Formula, Symmetry, System, Functional, Remark, Result
CoPt₃ in contact with GaN (000-1), -, -, ML-r2SCAN meta-GGA, -, areal energy density of the interface 0.76 J/m²
Cr₂Ca₅N₇, "P-1, no. 2", -, ML-r2SCAN meta-GGA, -, ε_∞ 5.94
SnZnP₂O₇, "P-1, no. 2", O-on-Sn antisite defect, ML-DD-RSH-CAM, further charges may be stable, (0/-) CTL above the VBM 2.21 eV
trigonal SnSe₂ (0001) on top of cubic SiGe (110), -, -, ML-r2SCAN+rVV10 with HSE06 band edges, -, valence band offset ΔE_v (positive if lower in SiGe) -0.60 eV
Au₃Ru₃Co₂YLa₇C₅, "C2, no. 5", -, ML-r2SCAN meta-GGA, -, mean linear CTE at room temperature 8.0 ×10⁻⁶ K⁻¹
Au₄MgY, "Immm, no. 71", -, ML-r2SCAN meta-GGA, -, K_0 100 GPa
OsFe₄, "I4/m, no. 87", (120) face, ML-r2SCAN meta-GGA, -, surface energy per unit area 2.82 J/m²
Pd₃Hf₄C₇, "Immm, no. 71", -, ML-r2SCAN+rVV10, -, K_0 239 GPa
ScIr in contact with Ga₂AsP (001), -, -, ML-r2SCAN with HSE06 band edges, this method failed a lab check, E_c − E_F at the interface 0.81 eV
Al4H7C4SN4, P2, -, ML-HSE06 hybrid DFT, -, predicted band gap 3.46 eV
ZrInS₂, "P-3m1, no. 164", -, ML-r2SCAN+rVV10, -, formation energy -1.31 eV per atom
Ni4IrZn3, Pmma, -, ML-r2SCAN meta-GGA, -, modulus of rigidity (G) 71 GPa
amorphous Si58Sr34Ti8 oxide, -, -, ML-r2SCAN meta-GGA, a learned potential made the glass, formation energy per atom -3.10 eV per atom
a-Nb₀.₆N₀.₄O₂.₅–4H-SiC interface, -, -, ML-r2SCAN with hybrid band edges, a learned potential made the glass; this method failed a lab check, CBO (Nb₀.₆N₀.₄O₂.₅ relative to 4H-SiC) 0.10 eV
HfSnO4, Cmmm, "Sn vacancy, in the growth that favours it most", ML-r2SCAN with HSE06 band edges, further charges may be stable, ΔH_f (E_F = E_VBM + E_g/2) 6.50 eV
Ge/Si0.78125Ge0.21875 on Si0.84375Ge0.15625(110), -, -, ML-HSE06 with spin–orbit coupling, this method failed a lab check, conduction band offset ΔE_c (positive if lower in Ge) -0.14 eV